Machine-learning estimates, not calculations

compound, method, remark, result
orthorhombic KCuO₂(010) on antifluorite Na₂O(111), surrogate r2SCAN+rVV10, -, ideal work of separation (W_sep) 0.53 J/m2
TiSi(210) covered by Rh(111), surrogate r2SCAN+rVV10, "this method has passed no lab check, and failed one on pairs that react", separation work 4.81 J/m2
hexagonal Hf(0001) on tetragonal La₂Pd₂O₅(100), surrogate r2SCAN+rVV10, this method failed a lab check: work of separation, ideal work of separation (W_sep) 4.7 J/m2
hexagonal Hf(101̄0) on cementite-type Cr₃C(001), surrogate r2SCAN+rVV10, -, ideal work of separation (W_sep) 5.54 J/m2
SiC(110) [F4̄3m] on tetragonal Si₃Ge(112) [diamond structure (110)], surrogate r2SCAN+rVV10, -, ideal work of separation (W_sep) 3.01 J/m2
hexagonal Zr₅Al₃C(101̄0) on fcc Ag(111), surrogate r2SCAN+rVV10, -, ideal work of separation (W_sep) 2.51 J/m2
fcc Al(111) on C15 YNi₂(110), surrogate r2SCAN+rVV10, -, ideal work of separation (W_sep) 3.65 J/m2
tetragonal TiAl(110) on orthorhombic ScGe₂(010), surrogate r2SCAN+rVV10, -, ideal work of separation (W_sep) 3.78 J/m2
monoclinic Nb₂Se₃(101̄) on tetragonal ZrSiSe(001), surrogate r2SCAN+rVV10, -, ideal work of separation (W_sep) 0.3 J/m2
Im-3m V(111) on Pa-3 PdAs2(111), surrogate r2SCAN+rVV10, -, ideal work of separation (W_sep) 5 J/m2
cubic ZrRu(111) on cubic LaRh₂(111), surrogate r2SCAN+rVV10, -, ideal work of separation (W_sep) 3.13 J/m2
tetragonal MnAl(001) on tetragonal TaO₂(100), surrogate r2SCAN+rVV10, -, ideal work of separation (W_sep) 2.3 J/m2
anti-ThCr2Si2-type Gd₂BiO₂(001) on bcc Mo(111), surrogate r2SCAN+rVV10, -, ideal work of separation (W_sep) 3.08 J/m2
hexagonal NbSi₂(101̄1) on MAX-phase Ti₂AlN(0001), surrogate r2SCAN+rVV10, -, ideal work of separation (W_sep) 4.57 J/m2
hexagonal MoC(112̄0) on trigonal Si₃N₄(101̄0), surrogate r2SCAN+rVV10, this method failed a lab check: work of separation, ideal work of separation (W_sep) 2.59 J/m2
hexagonal Ta₃AlC₂(0001) on trigonal MgBr₂(0001), surrogate r2SCAN+rVV10, this method failed a lab check: work of separation, ideal work of separation (W_sep) 0.2 J/m2
cubic Nb₃Pt(111) on trigonal PtSe₂(0001), surrogate r2SCAN+rVV10, -, ideal work of separation (W_sep) 2.78 J/m2
tetragonal ZrAl₃(001) on tetragonal NbAs(001), surrogate r2SCAN+rVV10, -, ideal work of separation (W_sep) 3.93 J/m2
hexagonal Mg(0001) on tetragonal SnO(001), surrogate r2SCAN+rVV10, this method failed a lab check: work of separation, ideal work of separation (W_sep) 0.36 J/m2
cubic InSb(110) on rock-salt NaI(100), surrogate r2SCAN+rVV10, -, ideal work of separation (W_sep) 0.23 J/m2
4H SiC(112̄0) on ferroelectric orthorhombic ZrO₂(100), surrogate r2SCAN+rVV10, -, ideal work of separation (W_sep) 3.63 J/m2
Fm-3m NaCl(110) on Fm-3m Na2S(111), surrogate r2SCAN+rVV10, -, ideal work of separation (W_sep) 0.32 J/m2
orthorhombic SrHfO₃(101) on tetragonal BaHfN₂(001), surrogate r2SCAN+rVV10, -, ideal work of separation (W_sep) 2.81 J/m2
P4/mmm TiAl(101) on P6/mmm YCo5(10-10), surrogate r2SCAN+rVV10, -, ideal work of separation (W_sep) 4.67 J/m2